Surrogate-model predictions

Compound  Functional  Remark  Result
Pnma ZrPtGe(100) on I4/mcm Ni2B(101)  ML-predicted r2SCAN+rVV10  -  ideal work of separation (W_sep) 4.3 J/m²
Zr5Te4 (110) (I4/m) on top of PbTiO3 (110) (Pm-3m)  ML-predicted r2SCAN+rVV10  this method failed a lab check: work of separation  ideal work of separation (W_sep) 1.1 J/m²
MnS (100) (Fm-3m) on top of Ca4Sb2O (001) (I4/mmm)  ML-predicted r2SCAN+rVV10  -  ideal work of separation (W_sep) 0.6 J/m²
SrZnO2 (001) (Pnma) on top of Ag2SiS3 (10-1) (P2_1/c)  ML-predicted r2SCAN+rVV10  -  ideal work of separation (W_sep) 1 J/m²
Ti2GaN (10-11) (P6_3/mmc) on top of MoP (10-11) (P-6m2)  ML-predicted r2SCAN+rVV10  -  ideal work of separation (W_sep) 3.4 J/m²
F-43m BeTe(111)A on P63/mmc TlInS2(0001)  ML-predicted r2SCAN+rVV10  -  ideal work of separation (W_sep) 0.3 J/m²
SrTl (110) (Pm-3m) on top of V8N (110) (P4_2/mnm)  ML-predicted r2SCAN+rVV10  -  ideal work of separation (W_sep) 2.2 J/m²
ScGe (111) (Cmcm) on top of NbSi2 (0001) (P6_222)  ML-predicted r2SCAN+rVV10  -  ideal work of separation (W_sep) 2.6 J/m²
Ni(001) on LaGaO3(100) (orthorhombic perovskite structure)  ML-predicted r2SCAN+rVV10  this method failed a lab check: a work of adhesion's change between two substrates  separation work 1.8 J/m²
TbHg (110) (Pm-3m) on top of NiCl2 (0001) (R-3m)  ML-predicted r2SCAN+rVV10  this method failed a lab check: work of separation  ideal work of separation (W_sep) 0.9 J/m²
YCuO2 (11-22) (P6_3/mmc) on top of NaBr (100) (Fm-3m)  ML-predicted r2SCAN+rVV10  -  ideal work of separation (W_sep) 0.6 J/m²
NdCd (111) (Pm-3m) on top of Ag (100) (Fm-3m)  ML-predicted r2SCAN+rVV10  -  ideal work of separation (W_sep) 2 J/m²
Ce (001) coating on SiC (10−10) (4H structure)  ML-predicted r2SCAN+rVV10  this method failed its lab check  separation work 3.5 J/m²
NbAs (001) (I4_1md) on top of Na3P (0001) (P6_3/mmc)  ML-predicted r2SCAN+rVV10  this method failed a lab check: work of separation  ideal work of separation (W_sep) 1.3 J/m²
PrScO3 (001) (Pnma) on top of CaO (100) (Fm-3m)  ML-predicted r2SCAN+rVV10  -  ideal work of separation (W_sep) 0.8 J/m²
YGe3 (010) (Cmcm) on top of Co2B (101) (I4/mcm)  ML-predicted r2SCAN+rVV10  -  ideal work of separation (W_sep) 3.6 J/m²